Fe7Pd3 (C2/m) by ML-DFT-r2SCAN -> plasma frequency 5.87 eV
Nb6V3Cu2Au4S12 (P63/mmc) by ML-r²SCAN+rVV10 -> plasma frequency 1.46 eV
La2Zn3In2 (#12) by ML-DFT-r2SCAN -> plasma frequency 3.57 eV
Y3Ru4Sn4 (Immm) by ML-DFT-r2SCAN -> plasma frequency 2.66 eV
NaCr3S6 (#189) by ML-r²SCAN, from the Fermi surface -> mean plasma frequency 1.38 eV
Ga3Ge2P2 (#8) by ML-DFT-r2SCAN -> plasma frequency 3.12 eV
Ho3WB7 (#63) by ML-DFT-r2SCAN -> plasma frequency 1.54 eV
HfAg2Pd3Pt18 (#123) by ML-DFT-r2SCAN -> plasma frequency 4.80 eV
Lu2TaPdP2O2 (#115) by ML-DFT-r2SCAN -> plasma frequency 3.17 eV
Zr5Ta12Ga2 (P6/mmm) by ML-DFT-r2SCAN -> plasma frequency 2.80 eV
Hf5Ge4Fe (P4/mmm) by ML-DFT-r2SCAN -> plasma frequency 3.55 eV
SrPtGa2P (#107) by ML-DFT-r2SCAN -> plasma frequency 4.47 eV